Predictions of a model fitted to DFT:

ML-r2SCAN+rVV10 predicts that ordered AlGe<sub>0.5</sub>Si<sub>0.5</sub>Te<sub>3</sub> (#8) has an effective mass of holes of 0.7 mₑ. ML-r²SCAN gives Al as a dilute alloying solute in Hf (#191) a heat of solution ΔH<sub>sol</sub> from the pure element of -0.5 eV. ML-HSE06 gives CeH2Cl (P-3m1) an estimated bandgap energy of 3.3 eV. ML-r2SCAN+rVV10 gives Ag<sub>5</sub>Cl<sub>24</sub>H<sub>10</sub>I<sub>16</sub>V<sub>5</sub> (#2) an electron band mass of 9 mₑ. ML-TASK gives C7H13ClOPdS (P-1) an estimated bandgap energy of 3.2 eV. ML-r2SCAN+rVV10 predicts that a-Y<sub>0.68</sub>Hf<sub>0.18</sub>Ta<sub>0.14</sub>O<sub>1.73</sub> (remark: a learned potential made the glass) has a Young's modulus (Y) of 119 GPa. ML-r2SCAN with HSE06 band edges predicts that In on N's site in Ca4MgSi2N6 (Fddd) (remark: further charges may be stable) has a (0/-1) defect level above the top of the valence band of 2.3 eV. ML-r2SCAN+rVV10 with HSE06 band edges gives the Sb(01-12)–1L-α-In<sub>2</sub>Se<sub>3</sub> (octahedral In down) interface (remark: this method failed a lab check) an n-type SBH of -0.4 eV. ML-r²SCAN gives MoO<sub>3</sub>Sr(10-10) (#194) an E<sub>ad</sub> of H using r²SCAN of -0.7 eV. ML-RPBE gives BIrNa(102) (#129) an energy of oxygen adsorption with the revised Perdew–Burke–Ernzerhof (RPBE) functional of -0.8 eV. ML-r²SCAN gives CdCs<sub>2</sub>Se<sub>2</sub> (#60) a lattice contribution to the thermal conductivity at 300 K (directional average, single isotope per element, r2SCAN + BTE) of 0.4 W/mK. ML-r2SCAN+rVV10 with HSE06 band edges gives hexagonal CdS(10-10) covered by β-Lu<sub>2</sub>Si<sub>2</sub>O<sub>7</sub>(110) a barrier height for holes going from the film to the substrate of -1.9 eV.